Output of a DFT surrogate for materials that may not exist (not calculations)

crystal	symmetry	system	functional	remark	result
RhTe on Ge(001)	-	-	ML-r2SCAN with HSE06 band edges	this method failed a lab check	n-type barrier height 0.65 eV
Pt(110) (Fm-3m) on a CaMg2As2(10-11) (P-3m1) substrate	-	-	ML-r2SCAN+rVV10	this method failed a lab check	ideal work of separation (W_sep) 2.53 J m⁻²
ordered Sn0.2Ge0.8Se	Immm, #71	-	ML-r2SCAN+rVV10	-	K0 59 GPa
SrV2O6	C2/m, #12	-	ML-r2SCAN	-	static k value 10.6
As2Te2S	R-3m, #166	interstitial hydrogen	an ML model of the study of a defect (r2SCAN+rVV10, against HSE06's band edges)	further charges may be stable	E_form (mid-gap Fermi level, growth conditions favoring the defect) 1.40 eV
Ti2Cu2P3 (10-10) surface	P6_3/mmc, #194	-	ML-r2SCAN	-	surface formation energy 1.13 J m⁻²
La2MgTe4	P1, #1	-	ML-r2SCAN	-	G-modulus 19.8 GPa
PbThCl6	R-3	-	ML-r2SCAN+rVV10	-	hole effective mass mp* 1.42 m0
Pt3In8Ga	P422, #89	-	ML-PBEsol	-	K0 93 GPa
Ba2SrMn9O12 (110) surface	P-1, #2	-	ML-r2SCAN	-	E_vac − E_VBM 2.73 eV
H2O	Fm-3m	(111) surface	ML-RPBE	-	H adsorption energy (RPBE) 1.23 eV
Zn2GaTaN4	Pmn2_1, #31	-	ML-r2SCAN	-	static k value 11.6
a-GeSiAsSe (atomic ratio Ge:Si:As:Se = 11:18:37:34)	-	-	an ML model of a learned potential	-	mass per unit volume 3.93 g/cm³
Na2S(111) (Fm-3m) on a CdSe(11-20) (P6_3mc) substrate	-	-	ML-r2SCAN+rVV10	this method failed a lab check	ideal work of separation (W_sep) 0.42 J m⁻²
AgIn8Bi2 (010) surface	C2/m, #12	-	ML-r2SCAN	-	work function φ 4.00 eV
La2Rh2Ge	C2/c, #15	-	ML-PBEsol	-	electrical resistivity at 300 K 151 uOhm cm